Estimated by a model fitted to DFT

formula; method; remark; work of separation [J m-2]
AlB2-type YSi2 (10-10)/fcc Pd (111) stack; ML-r²SCAN+rVV10; -; 3.92
Cmcm LaRh(010) on P-3m1 CaMg2Sb2(0001); ML-r²SCAN+rVV10; this method failed a lab check: work of separation; 1.19
D03 Fe3Al (100)/rhombohedral RbLuSe2 (0001) stack; ML-r²SCAN+rVV10; this method failed a lab check: work of separation; 0.32
I4/mcm Fe2B(101) on I4/mcm Ta2Ni(101); ML-r²SCAN+rVV10; -; 5.06
orthorhombic SiS2 (010)/tetragonal WO3 (001) stack; ML-r²SCAN+rVV10; -; 0.25
hexagonal Hf (10-11)/fluorite-type NiSi2 (111) stack; ML-r²SCAN+rVV10; -; 3.63
hcp Os (10-11)/tetragonal CuAl2 (101) stack; ML-r²SCAN+rVV10; -; 4.49
cubic MgAg (110)/tetragonal Ca4As2O (101) stack; ML-r²SCAN+rVV10; this method failed a lab check: work of separation; 1.04